Estimates, from a fitted model

# ML-estimated volume per atom [Å³]; ML-estimated shear modulus [GPa]; ML-estimated room-temperature thermal conductivity [W/(m K)]
Ce$_5$Fe$_4$Al$_{12}$Gd$_5$Si$_6$: 19.8 57 2.41
SrBeSe2O6: 14.5 25 1.90
VSr$_2$ClO$_4$: 17.1 28 2.43
LaNiP: 19.2 46 8.1
CaFeAuO4: 12.6 52 3.52
Zn$_2$KP$_3$O$_{10}$: 13.7 26 1.72
Te$_3$Ru$_2$Se$_4$Br$_8$O$_2$: 29 8 0.65
BiLi3O6Sr2: 12.5 46 1.99
YPd$_{0.02}$Pt$_{1.98}$: 18.3 77 9.6
Mg$_2$Ru$_{0.94}$Ti$_{0.06}$O$_4$: 10.8 60 5.6
Al$_3$Na$_3$Cl$_4$O$_{16}$: 12.7 24 2.35
CsSmSe2: 33 22 1.53
orthorhombic Bi$_4$Ga$_2$O$_9$ (space group Pbca, orthorhombic): 14.9 38 1.76
Se$_2$Sr: 28 23 1.75
Mg$_{0.92}$Co$_{0.08}$SnO$_3$: 11.1 90 6.9
monoclinic Sm$_{0.15}$Nd$_{0.85}$ (space group P2$_1$/m, monoclinic): 34 17 8.6
Sc$_2$CdPb$_2$Se$_6$: 25 26 0.79
trigonal Er$_2$CN$_2$O$_2$ (space group P-3m1, trigonal): 13.7 34 5.3
Li1.54Mn3Ni1.46O8: 9.6 69 3.82
CuNaH6Ga5B3O: 13.1 18 1.71
Bi$_{1.5}$Sb$_{0.5}$Te$_{2.3}$Se$_{0.7}$: 32 20 0.89
cubic TlKCs$_2$F$_6$ (space group Fm-3m, cubic): 20 15 1.16
barium yttrium oxide: 15.6 63 2.62
triclinic Cr$_3$H$_{14}$Si$_6$N$_2$O$_{10}$ (space group P-1, triclinic): 10.9 17 2.22
Dy3InSe6: 26 28 0.92
Co$_3$WOS$_2$Cl$_7$: 22 11 1.31
NaNb$_{0.9}$P$_{0.1}$O$_3$: 12.5 47 1.82
Os$_4$Y$_{10}$CsBr$_{18}$: 30 14 0.79
CuCo$_{1.8}$Cd$_{0.2}$Ce$_2$O$_8$: 12.1 57 2.73
Fe$_3$CsSe$_4$Cl$_2$: 26 10 1.60
BaIH$_5$NaO$_4$F: 13.5 13 0.80
BaCo$_2$As$_{1.68}$V$_{0.32}$O$_8$: 13.1 37 2.33